Machine-learning estimates, not calculations

Crystal & Space group & Case & Functional & Remark & Result \\
\hline
hexagonal BN & - & vacancy on the N sublattice with Lu occupying one B site as its nearest neighbour & ML-estimated HSE06 & - & neutral-state association energy 3.91 eV \\
zinc-blende InP & - & nearest-neighbor pair of a Te_P substitution and Ga in place of one P atom & ML-predicted HSE06 & - & pair binding energy for a Fermi level at the conduction band's bottom 0.52 eV \\
TiO2 & P42/mnm & migration of interstitial Ge, rutile, charge 0 & ML-estimated r2SCAN & - & hopping barrier for long-range diffusion 0.85 eV \\
diamond-cubic Ge & - & Na_i interstitial paired with a sodium atom at an interstitial site & ML-estimated HSE06 & shallow levels aren't counted & transition level below conduction band (+2/0) 0.11 eV \\
wurtzite AlN & - & substitutional Na on the Al sublattice next to Zn in place of one Al atom & estimated HSE06 & - & association energy for Na_Al(-2) + Zn_Al(-1) → Na_Al–Zn_Al(-3) -1.09 eV \\
hexagonal La2O3 & - & N_O-Sn_La complex & ML-predicted HSE06 & shallow levels aren't counted & +4/+3 thermodynamic level (from VBM) 1.7 eV \\
3C-SiC & - & N on Si's site next to Sb on Si's site & ML-estimated HSE06 & - & complex binding energy with E_F at mid-gap -0.25 eV \\
α-quartz SiO2 & P3221 & nearest-neighbor pair of an extra, interstitial C atom and Be on the Si site & ML-estimated HSE06 & - & defect-pair binding energy for Be_Si(0) + C_i(+1) → Be_Si–C_i(+1) 5.51 eV \\
monoclinic ZrO2 & P21/c & Li on Zr's site next to Si on Zr's site & ML-predicted HSE06 & shallow levels aren't counted & location of ε(0/-1) above the valence band edge 1.08 eV \\
GeO2 & P3121 & interstitial Mo atoms with charge +2, α-quartz & estimated r2SCAN & - & migration barrier 1.14 eV \\
monoclinic HfO2 & P21/c & complex of a single W atom replacing Hf and one C atom in place of a host Hf atom at nearest-neighbour separation & ML-HSE06 & shallow levels aren't counted & energy of the -4/-5 transition above the valence band top 5.6 eV \\
molybdenite (MoS2) & P63/mmc & Ge occupying one Mo site as a nearest neighbour of Ta on the Mo sublattice & surrogate HSE06 & - & binding energy associated with Ge_Mo(-1) + Ta_Mo(-1) → Ge_Mo–Ta_Mo(-2) -0.42 eV \\